Machine-learning estimates, not calculations

formula  symmetry  system  functional  remark  result
rock-salt MgO  -  substitutional Fe on the Mg sublattice paired with substitutional O on the Mg sublattice  ML-HSE06  shallow levels aren't counted  -3/-4 thermodynamic level below the CBM 0.26 eV
rutile SnO2  P42/mnm  Cl interstitial adjacent to F occupying one O site  ML-predicted HSE06  -  binding energy (positive if they attract) (F_O(+1) + Cl_i(+1) → F_O–Cl_i(+2)) -0.17 eV
hafnon, HfSiO4  -  Be_Si-Ga_Hf pair  estimated HSE06  -  neutral-state association energy 1.21 eV
wurtzite ZnO  -  C_O-H_i pair  estimated HSE06  shallow levels aren't counted  +1/0 ionization level above the VBM 1.02 eV